# ML estimates for materials that may not exist (not first-principles results)

[ML-r²SCAN+rVV10] amorphous Ru76Ti24 oxide (remark: a learned potential made the glass): energy of formation = -1.95 eV atom⁻¹
[ML-r²SCAN+rVV10] La6SbS4 [Cmcm, orthorhombic]: predicted band gap Eg = 0.00 eV
[an ML model of a dielectric-dependent hybrid+SOC] SrxCa1−xSnO3 (x = 0.5)/SrHfO3 heterojunction, (001) orientation, at the in-plane lattice constant of KTaO3 (remark: this method failed a lab check): CBM of the second layer relative to the first layer = 1.93 eV
[ML-r2SCAN meta-GGA] BaMg18Ga4Te2Ru2 [P21/c, monoclinic]: plasma frequency ωp = 2.42 eV
[ML-r2SCAN meta-GGA] ScTi2Ru [Immm, orthorhombic], (011) face: surface energy per unit area = 1.98 J/m^2
[an ML model of the study of adsorption in HSE06+D4 (starting from r²SCAN's structures)] LuVO4 [I41/a], (001) surface: ΔE_F* (HSE06+D4) = 1.52 eV
[ML-r2SCAN meta-GGA] NpTe2S3 [P63mc, hexagonal]: ΔEf = -0.80 eV atom⁻¹
[ML-r2SCAN meta-GGA] Ca2BeZn3Te2S4 [C2/c, monoclinic]: bulk elastic modulus = 50.0 GPa